compound & functional & remark & ΔE$_f$ [eV per atom] \\
\hline
amorphous Ge23S64Te13 & ML-r2SCAN+rVV10 & a learned potential made the glass & -0.16 \\
a-(HfO$_2$)$_{0.54}$(SiO$_2$)$_{0.38}$(ZrO$_2$)$_{0.08}$ & ML-r2SCAN+rVV10 & a learned potential made the glass & -3.40 \\
amorphous 76.1ZnO·6.8Al$_2$O$_3$·6.8B$_2$O$_3$·10.2TiO$_2$ & ML-r2SCAN+rVV10 & a learned potential made the glass & -2.10 \\
a-In$_{31}$Ge$_{19}$Te$_{50}$ & ML-r2SCAN+rVV10 & a learned potential made the glass & -0.16 \\
amorphous La39Al38Zr23 oxide & ML-r2SCAN+rVV10 & a learned potential made the glass & -3.56 \\
amorphous Co$_{91}$Hf$_9$ alloy & ML-DFT-r2SCAN & a learned potential made the glass & 0.02 \\
amorphous 25Al$_2$O$_3$·45SiO$_2$·30WO$_3$ & ML-r2SCAN+rVV10 & a learned potential made the glass & -2.77 \\
amorphous 78SiO$_2$·9.1Al$_2$O$_3$·6.7Y$_2$O$_3$·6.1Li$_2$O & ML-r2SCAN+rVV10 & a learned potential made the glass & -3.07 \\
a-(SiO$_2$)$_{0.75}$(SnO$_2$)$_{0.25}$ & ML-r2SCAN+rVV10 & a learned potential made the glass & -2.61 \\
amorphous 84.4SiO$_2$·15.6Y$_2$O$_3$ & ML-r2SCAN+rVV10 & a learned potential made the glass & -3.20 \\
amorphous Si77Zr13Ba10 oxide & ML-r2SCAN+rVV10 & a learned potential made the glass & -3.11 \\
amorphous B52Nb48 oxide & ML-r2SCAN+rVV10 & a learned potential made the glass & -2.66 \\
a-(In$_2$O$_3$)$_{0.46}$(SnO$_2$)$_{0.38}$(ZnO)$_{0.161}$ & ML-r2SCAN+rVV10 & a learned potential made the glass & -1.75 \\
amorphous 69.1Al$_2$O$_3$·12.7B$_2$O$_3$·18.2SiO$_2$ & ML-r2SCAN+rVV10 & a learned potential made the glass & -3.09 \\
amorphous 50.9Bi$_2$O$_3$·27.7Nb$_2$O$_5$·21.4TiO$_2$ & ML-r2SCAN+rVV10 & a learned potential made the glass & -2.18 \\
a-Al$_{0.6}$Si$_{0.34}$B$_{0.06}$O$_{0.239}$N$_{0.954}$ & ML-r2SCAN+rVV10 & a learned potential made the glass & -1.58 \\
amorphous Ta58Pb27Al15 oxide & ML-r2SCAN+rVV10 & a learned potential made the glass & -2.77 \\
amorphous Ge52Y48 oxide & ML-r2SCAN+rVV10 & a learned potential made the glass & -2.74 \\
amorphous Fe65P28Si7 & ML-DFT-r2SCAN & a learned potential made the glass & -0.16 \\
amorphous 95.8CaO·2.6Al$_2$O$_3$·1.6Nb$_2$O$_5$ & ML-r2SCAN+rVV10 & a learned potential made the glass & -3.02 \\
a-Si$_{0.69}$B$_{0.18}$Al$_{0.13}$O$_{1.021}$N$_{0.55}$ & ML-r2SCAN+rVV10 & a learned potential made the glass & -2.17 \\
a-In$_7$Ge$_{25}$P$_{39}$S$_{29}$ & ML-r2SCAN+rVV10 & a learned potential made the glass & -0.12 \\
amorphous 46MgO·28HfO$_2$·26SiO$_2$ & ML-r2SCAN+rVV10 & a learned potential made the glass & -3.22 \\
amorphous 30.7In$_2$O$_3$·32.7SnO$_2$·27.5GeO$_2$·9.2WO$_3$ & ML-r2SCAN+rVV10 & a learned potential made the glass & -1.81 \\
amorphous 49.1SiO$_2$·33.9TiO$_2$·11.1Y$_2$O$_3$·5.8Al$_2$O$_3$ & ML-r2SCAN+rVV10 & a learned potential made the glass & -3.26 \\
amorphous 86.4TeO$_2$·7.4Y$_2$O$_3$·6.2Al$_2$O$_3$ & ML-r2SCAN+rVV10 & a learned potential made the glass & -1.60 \\
amorphous 82.4TeO$_2$·17.6Al$_2$O$_3$ & ML-r2SCAN+rVV10 & a learned potential made the glass & -1.63 \\
amorphous Hf$_{50}$Ti$_{33}$Nb$_{17}$ alloy & ML-DFT-r2SCAN & a learned potential made the glass & 0.14 \\
amorphous 73.9ZrO$_2$·13.6Sc$_2$O$_3$·12.5TeO$_2$ & ML-r2SCAN+rVV10 & a learned potential made the glass & -3.40 \\
a-(SnO$_2$)$_{0.824}$(In$_2$O$_3$)$_{0.124}$(Ga$_2$O$_3$)$_{0.053}$ & ML-r2SCAN+rVV10 & a learned potential made the glass & -1.77 \\
amorphous Co$_{61}$Ba$_{30}$W$_9$ alloy & ML-DFT-r2SCAN & a learned potential made the glass & 0.15 \\
amorphous Fe68B13Ni4Cr15 & ML-DFT-r2SCAN & a learned potential made the glass & 0.15 \\